Estimates, from a fitted model

Columns: ML-estimated shear modulus [gigapascals]; ML-estimated incompressibility [gigapascals]; ML-estimated Debye temperature Θ_D [K]
LaGd 17.5 31.6 154
CaPO3 36.7 76 480
CaMn2Ti10 44.0 96 354
MgSb2F12 19.7 22.0 288
Rb2SnF6 12.5 23.5 218
Mg2.76Zn0.24Sb2 16.8 40.0 232
P2N 40.7 45.8 425
Co6.32Ga0.2Ge0.6Ti0.88 70 189 409
tetragonal CDyNi (P42/mmc, No. 131) 61 146 336
monoclinic Mn3Pd2O8 (C2/m, No. 12) 61 141 444
SmAgP4O12 30.2 63 397
Dy2SrGa2O7 77 160 478
Cd54Ag17 17.4 63 173
Na0.85K0.15BF4 10.0 19.6 284
PdPtNi 72 219 303
Mn2Cr2O7 49.6 84 496
AsCoPt 52 184 273
ZnSb0.95P0.05 32.5 56 248
Cd2Ge 25.9 59 231
ScAgB 66 126 421
B3LaO7Sr 53 108 512
Y3Si4Ir4 88 173 325
Ba3CuPtO6 42.7 103 299
Eu2Pt 17.3 39.0 150
Nb2SiC 116 214 505
K2NaHoS3 16.8 32.1 257
Bi2W3Se12 15.1 29.1 158
LiZr3ZnF15 26.7 45.7 355
Hf6CrSnS4 72 143 298
Au2Ge4O11 65 136 410
Ba3Ga2(SiO4)3 48.8 97 432
SrTm2B2O7 57 131 445